Learned estimates of DFT results for possibly hypothetical materials (not calculations)

Sn8Hg9Te13S4 (space group Cmm2, #35) / ML-PBEsol / shear modulus 12.6 GPa
Ca6MgBe3O10 (space group R-3m, #166) / ML-r2SCAN / hole mass 1.91 m_e
Ag2BeSnS4 (space group Pc), (010) surface, from the bulk band edges / ML-r2SCAN / ionization energy 6.14 eV
SrBe6ON4 (space group C2/c, #15) / ML-r2SCAN / hole mass 1.40 m_e
NbPtZn (space group P63/mmc, #194) / ML-r2SCAN / plasma frequency 5.39 eV
Ge(111) covered by HfW2 / ML-r2SCAN with HSE06 band edges (remark: this method failed a lab check) / electron barrier 0.48 eV
CoSc5Nb6O24 (space group P-1, #2), N-for-O substitution (NO) / ML-HSE06 (remark: further charges may be stable) / transition level above valence band (+1/0) 1.47 eV
MgAl2TiN4 (010) surface (space group Pc, #7) / ML-r2SCAN / surface energy 1.97 J/m²
YPd2Sn (space group P63/mmc), (0001) surface / ML-r2SCAN / surface energy 1.33 J/m²
tetragonal BaCu2O2(112)/hexagonal MoTe2(0001) interface / ML-r2SCAN+rVV10 (remark: this method failed a lab check) / work of separation 0.50 J/m²
amorphous SiO2-La2O3-Y2O3-Al2O3 (13.4 mol% La2O3, 8.3 mol% Y2O3 and 5.7 mol% Al2O3, balance SiO2) / ML-r2SCAN (remark: a learned potential made the glass) / predicted gap with tail states 4.54 eV
Co4Zn2N (space group Fd-3m, #227) / ML-r2SCAN / shear modulus 85 GPa
amorphous Te53Si21Se21In5 / ML-r2SCAN+rVV10 (remark: a learned potential made the glass) / formation energy -0.12 eV/atom
K14Mg3Tl2Au7I7Cl8 (space group P1, #1) / ML-r2SCAN+rVV10 / electron effective mass 0.79 electron masses
PdH on Si(110), with segregated Sb / ML-r2SCAN / interface energy -0.69 J/m²
Sn2Ca2Nb2F (space group I4/mmm, #139) / ML-r2SCAN+rVV10 / shear modulus 33.6 GPa
amorphous Si94H6 at 2.414 g/cm³ / ML-r2SCAN+rVV10 (remark: a learned potential made the glass) / Young's modulus 117 GPa
Ba2SrIn6Ni3 (space group Cmcm) / ML-r2SCAN / bulk modulus 50.7 GPa
crystalline Nb3Hf/amorphous Al2O3, with 2 interfacial O atoms per nm² / ML-r2SCAN (remark: a learned potential made the glass) / unrelaxed work of separation 2.71 J/m²
KCoTe (10-11) surface (space group P63/mmc, #194) / ML-r2SCAN / surface energy 0.29 J/m²
FeBi2Te4 bilayer / ML-r2SCAN+rVV10 (remark: this method failed a lab check) / work of separation 0.311 J/m²
pyrochlore Hg2Ni2OF6 / ML-r2SCAN+U / electron effective mass 0.41 electron masses
YCu4Ir (space group F-43m, #216), Cu_Ir–Ir_Cu double antisite, charge: 0 / ML-r2SCAN / energy to exchange two nearby atoms 0.33 eV
amorphous Ge43Te29Se28 / ML-r2SCAN+rVV10 (remark: a learned potential made the glass) / formation energy -0.04 eV/atom